ML estimates for materials that may not exist

* amorphous Ga78Ti22 oxynitride with 30% N: an ML model of a learned potential density ρ 4.49 g/cm3
* cubic ZrO2(110)/RbDyO2(0001) heterojunction: ML-r²SCAN+rVV10 with HSE06 band edges (remark: 4f levels left out) Ev(ZrO2) - Ev(RbDyO2) -3.83 eV
* orthorhombic Nb2TaYO6 [Cmcm]: ML-r²SCAN+U electron effective mass 1.65 mₑ
* monoclinic PdFeMnC3S4N4 [P2_1]: ML-r2SCAN E_form -0.09 eV/atom
* orthorhombic Cu6FeTi11O22 [Cmm2]: ML-r2SCAN modulus of elasticity in shear 54 GPa
* monoclinic IrCu3Ac6Sr2O16 [C2/m]: ML-r2SCAN effective mass of holes 2.82 mₑ
* orthorhombic ordered Zn0.75Hg0.25Se [F222], Se(Zn) defect, in the growth regime where the defect forms most readily: ML-r²SCAN with HSE06 band edges (remark: further charges may be stable) defect formation enthalpy with the Fermi energy at midgap 1.63 eV
* Ir3Pt13 [Im-3m], (111) surface: ML-RPBE O adsorption energy (RPBE) 0.84 eV